Source of all values: a machine-learned model estimating the named method's output, not calculations or measurements. Some random noise has been added.

When a pair of adjacent defects in 4H-SiC comprising a vacancy left by a missing Si atom and the Te-on-C substitution is treated with ML-predicted HSE06, the defect binding energy (pair and separate parts all uncharged, positive means bound) is about 8.02 eV.
According to ML-predicted r2SCAN, the impurity-modified work of separation for TiN(001) on Mo2C(111) (ζ-Fe2N structure) with 1/3 ML of S where the two meet (remark: not checked against measurements) equals 0.9 J/m².
This section concerns one Co atom in an interstitial position at the interface between amorphous Hf0.6Mg0.4O1.6 and Si(001) (remark: an idealized interface; a learned potential made the glass), whose interface segregation energy (lowest-energy interface site minus semiconductor bulk site) in ML-predicted r2SCAN is about -0.2 eV.
Within the ML-predicted HSE06 approximation, the neutral-pair binding energy (positive when the pair is more stable than its separate neutral parts) for the Br-on-S substitution paired with the Sn_Mo substitutional defect at nearest-neighbour distance in MoS2 (P63/mmc) takes the value 1.5 eV.
The ML-predicted HSE06 data give the neutral-pair binding energy (positive when the pair is more stable than its separate neutral parts) for Pd at a site normally held by Si paired with Pd at a site normally held by Si at nearest-neighbour distance in silicon as about 0.5 eV.
[ML-predicted r2SCAN+rVV10] The relaxed work of separation (cost per unit area of detaching the film, with the impurity on the more favourable face) for the Pd(001)/Pd-ended PdCoO2(0001) (delafossite structure) interface with Zr at a dose of 6.1e14 cm^-2 (remark: this method has passed no lab check, and failed one on pairs that react) is 4.1 J/m².
The association energy (energy released on pairing, with all species neutral) for substitutional S on the O site adjacent to P substituting for O in GeO2 (P42/mnm), according to ML-predicted HSE06, is 0.9 eV.
The separation energy per unit area (after relaxation, impurity kept on the side that minimizes the energy) obtained with ML-predicted r2SCAN for Os(0001) on rutile-type TiO2(100) with N at 0.60 monolayer coverage where the two meet (remark: not checked against measurements) is 0.00 J/m².
The ML-predicted r2SCAN data give the bulk-to-interface segregation energy for the Cl_i defect at the interface of Si(110) with an overlayer of Cu (remark: an idealized interface) as about -0.9 eV.
The predicted interfacial work of separation (both surfaces relaxed, impurity retained by the one that binds it more strongly) for CuZn(110) on Ni2Si(210) (Co2Si structure) with F at 2/3 monolayer coverage between them (remark: this method has passed no lab check, and failed one on pairs that react), using ML-predicted r2SCAN+rVV10, is 1.0 J/m².
Property: neutral-pair binding energy (positive when the pair is more stable than its separate neutral parts); system: β-Ga2O3 containing an interstitial B atom and one Se atom in place of a host O atom as nearest neighbours; ML-predicted HSE06 value: -1.2 eV.
Going by ML-predicted r2SCAN, the relaxed separation work (lower of the values for leaving the impurity on the film or on the substrate) for Na(110) in contact with N-ended ε-TaN-type TaN(11-21) across an interface containing Cl at a dose of 7.6e14 cm^-2 (remark: not checked against measurements) should be 1.43 J/m2.
The table lists the ML-predicted r2SCAN dopant segregation energy for substitutional B at the plane of contact between Ti2N and Si(001) (remark: an idealized interface) as -0.89 eV.
